Predictions of a model fitted to DFT (not calculations)

When Cd1 F2 H3 N1 (#8) is calculated with ML-r2SCAN meta-GGA, the bulk elastic modulus is 47 GPa.

We ran ML-r2SCAN meta-GGA on LaSrFe10 (Pmm2) and found that its bulk elastic modulus is 90 GPa.

We ran ML-r2SCAN+rVV10 on Ba10Hf2Si3Ge5N20 (I-4) and found that its bulk elastic modulus is 108 GPa.

We ran ML-r2SCAN meta-GGA on O1 S2 Sn1 Y1 (#129) and found that its bulk elastic modulus is 64 GPa.